Approximate values from a learned model for materials that may not exist.

Q: What does ML-HSE06 with spin–orbit coupling give for In0.5Ga0.5As/Al0.375Ga0.625P0.6875Sb0.3125 on AlAs(001) (remark: this method failed a lab check)?
A: The CBO (second layer relative to the first layer) is 0.6 eV.